ML-DFT (r2SCAN) gives Ti30Cu3Pt2N40 [C2] a total DOS at the Fermi energy of 0.188 per eV per atom.
ML-DFT (r2SCAN) gives Ba3Ga2 [C2/c] a total DOS at the Fermi energy of 0.578 per eV per atom.
ML-DFT (r2SCAN) gives ScNb4N4 [P-3m1] a total DOS at the Fermi energy of 0.334 per eV per atom.
ML-DFT (r2SCAN) gives Hf27Ga2Sb4Pd3 [R-3m] a total DOS at the Fermi energy of 0.80 per eV per atom.
ML-DFT (r2SCAN) gives NdGa4 [Pm] a total DOS at the Fermi energy of 0.216 per eV per atom.
ML-DFT (r2SCAN) predicts that Nb4RuTa4 [I4/mmm] has a total DOS at the Fermi energy of 0.97 per eV per atom.
ML-DFT (r2SCAN) gives IrNi7 [Fm-3m] a total DOS at the Fermi energy of 1.25 per eV per atom.
ML-DFT (r2SCAN) predicts that CaMg3Sn2 [C2/m] has a total DOS at the Fermi energy of 0.300 per eV per atom.